| Crystal | Space group | Case | Theory | Surface energy per unit area [J/m^2] |
|---|---|---|---|---|
| tetragonal BaMgP (102) surface | P4/nmm, #129 | - | ML-r²SCAN+rVV10 | 0.51 |
| triclinic Zn₁₂TiSn₅O₂₄ (11̄0) surface | P1, #1 | - | ML-r2SCAN | 1.23 |
| orthorhombic InGeSiAs (011) surface | I2₁2₁2₁, #24 | - | ML-r2SCAN | 0.84 |
| tetragonal KNa₂NbO₄ (112) surface | I4̄2m, #121 | - | ML-r2SCAN | 0.59 |
| orthorhombic Mg₁₂Sc₂B (111) surface | Pmmm, #47 | - | ML-r2SCAN | 0.81 |
| cubic AsHf₃O (100) surface | Pm3̄m, #221 | - | ML-r²SCAN+rVV10 | 1.19 |
| cubic CaLaAg₄ (310) surface | F4̄3m, #216 | - | ML-r2SCAN | 0.89 |
| monoclinic InTi₅Se₈ (001) surface | C2/m, #12 | - | ML-r2SCAN | 0.26 |
| monoclinic CoSbRh (301̄) surface | P2/m, #10 | - | ML-r2SCAN | 1.06 |
| tetragonal Sr₂Al₂Cu₂Te₂O₁₃ (112) surface | I4₁/a, #88 | - | ML-r2SCAN | 1.29 |
| hexagonal YFe₃Be₂ (112̄0) surface | P6/mmm, #191 | - | ML-PBEsol | 2.34 |
| IrBi2 | C2/m | (001) surface | ML-r²SCAN+rVV10 | 0.41 |